compound, functional, remark, work of separation [J/m^2]
film of pentamolybdenum trisilicide (110) [I4/mcm] on platinum(110) [Fm-3m], ML-r2SCAN+rVV10, this method failed a lab check, 5.43